Properties predicted by machine learning for possibly hypothetical materials (not calculations):

crystal; functional; remark; unrelaxed work of separation [J/m²]
Re3Hf on top of a-SiO2; ML-DFT (r2SCAN); a learned potential made the glass; 2.4
largely disordered BeIr on amorphous Al2O3; ML-DFT (r2SCAN); a learned potential made the glass; 2.7
Sb3W on top of a-HfO2; ML-DFT (r2SCAN); a learned potential made the glass; 0.3
crystalline HfAlC2 on top of a-Al2O3; ML-DFT (r2SCAN); a learned potential made the glass; 2.9
crystalline Hf3TaC4 on top of a-HfO2, interfacial oxygen 7 nm⁻²; ML-DFT (r2SCAN); a learned potential made the glass; 2.7
crystalline VWN2 on top of a-HfO2, interfacial oxygen 4.5 nm⁻²; ML-DFT (r2SCAN); a learned potential made the glass; 3.8
IrSc on top of a-HfO2, interfacial oxygen 2 nm⁻²; ML-DFT (r2SCAN); a learned potential made the glass; 4.2
crystalline W3Tc on top of a-ZrO2, interfacial oxygen 2 nm⁻²; ML-DFT (r2SCAN); a learned potential made the glass; 3.2
MnPt on amorphous Al2O3 with 2 O/nm² between them; ML-DFT (r2SCAN); a learned potential made the glass; 2.1
Au3Be on top of a-Al2O3; ML-DFT (r2SCAN); a learned potential made the glass; 1.5
Pd3Si on top of a-ZrO2; ML-DFT (r2SCAN); a learned potential made the glass; 1.0
Mo3Sn on amorphous Al2O3 with 4.5 O/nm² between them; ML-DFT (r2SCAN); a learned potential made the glass; 1.8
IrV on amorphous Al2O3 with 4.5 O/nm² between them; ML-DFT (r2SCAN); a learned potential made the glass; 2.5
Au3Ba on top of a-Al2O3, interfacial oxygen 4.5 nm⁻²; ML-DFT (r2SCAN); a learned potential made the glass; 2.1
V3Ta on top of a-HfO2; ML-DFT (r2SCAN); a learned potential made the glass; 3.6
FeRu on top of a-Al2O3; ML-DFT (r2SCAN); a learned potential made the glass; 1.6